compound, symmetry, system, theory, remark, result
BiScO3/Ba0.5Ca0.5Zr0.25Hf0.75O3 on SmScO3(001), -, -, an ML model of a dielectric-dependent hybrid + SOC, this method failed a lab check, valence-band edge of BiScO3 above that of Ba0.5Ca0.5Zr0.25Hf0.75O3 1.35 eV
Cd2SiAs4, Pnma, interstitial Cl, "an ML model of the study of a defect (r2SCAN, against HSE06's band edges)", further charges may be stable, ΔHf of the defect at EF = E_VBM + Eg/2 in its most favorable growth limit 2.17 eV